| crystal | space group | method | effective mass of holes [m0] |
|---|---|---|---|
| SrMgZrTiO6 | F-43m | ML-r2SCAN meta-GGA | 1.81 |
| TlCaHfF<sub>7</sub> | Cmcm | ML-r2SCAN meta-GGA | 5.6 |